HfTi3H2Au2 (space group P3m1, #156) by ML-DFT (r2SCAN) => shear modulus 52 GPa
a-HZO (Hf:Zr = 91:9) by ML-r2SCAN with HSE06's shift (remark: a learned potential made the glass; this method failed a lab check) => predicted Tauc gap 5.38 eV
V8Ca3O17 (space group P63/mmc, #194) by ML-DFT (r2SCAN) => formation energy -2.82 eV/atom
In0.1875Ga0.8125P/InP on AlAs0.9375P0.0625(001) by ML-HSE06+SOC (remark: this method failed a lab check) => hole barrier from the first layer into the second -0.06 eV
Ca0.5Pb0.5HfO3/SrHf0.25Sn0.75O3 on Ba0.5Pb0.5SnO3(001) by an ML model of a dielectric-dependent hybrid+SOC (remark: this method failed a lab check) => electron barrier from the first layer into the second -0.79 eV
Fr2RuCl6 (space group Fm-3m) by ML-r2SCAN+rVV10 and HSE06 => static dielectric constant 5.17
Ra2MnH6 (space group Fm-3m), (100) surface by ML-DFT (r2SCAN) => surface energy 0.48 J/m2
(131) VCa5O6 surface (space group C2/m, #12) by ML-DFT (r2SCAN) => surface energy 0.80 J/m2